Crystal  Symmetry  Case  Method  Remark  Result
junction between Na0.5K0.5TaO3 and LaInO3 on a (001) LaAl0.5Y0.5O3 substrate  -  -  an ML model of a dielectric-dependent hybrid + spin-orbit coupling  this method failed a lab check  valence band offset of the first layer with respect to the second layer -0.2 eV
CaNb3V8Pt4  P4/mmm  (100) surface  ML-r2SCAN meta-GGA  -  workfunction 3.8 eV